Q: What does ML-DFT-r2SCAN give for Ti4Mn5 (I4/mmm)?
A: The bulk modulus B is 77 GPa.

Q: What does ML-DFT-r2SCAN give for CrAgIn2 (P4/mmm)?
A: The bulk modulus B is 73 GPa.

Q: What does ML-DFT-r2SCAN give for HfNb2B4 (Immm)?
A: The bulk modulus B is 273 GPa.

Q: What does ML-DFT-r2SCAN give for La3AgO6 (P2/m)?
A: The bulk modulus B is 114 GPa.

Q: What does ML-DFT-r2SCAN give for CoZn2 (Cmcm, #63)?
A: The bulk modulus B is 127 GPa.

Q: What does ML-DFT-r2SCAN give for Sr3La5Ga2Rh (Pm, #6)?
A: The bulk modulus B is 28 GPa.

Task: estimate the ML-r2SCAN+rVV10 result for Sr2PbGeSe5 (Cmc21, #36).
Answer: bulk modulus B 41 GPa

Task: estimate the ML-DFT-r2SCAN result for Nb4WMn5 (P4/mmm, #123).
Answer: bulk modulus B 245 GPa

Task: estimate the ML-DFT-r2SCAN result for In3AsS6 (Cmc21, #36).
Answer: bulk modulus B 38 GPa

Task: estimate the ML-DFT-r2SCAN result for La2GaSi3 (Cm, #8).
Answer: bulk modulus B 77 GPa

Task: estimate the ML-DFT-r2SCAN result for Ag3Sb (P63/mmc, #194).
Answer: bulk modulus B 85 GPa

Task: estimate the ML-r2SCAN+U result for NaCdH2 (P-1, #2).
Answer: bulk modulus B 19 GPa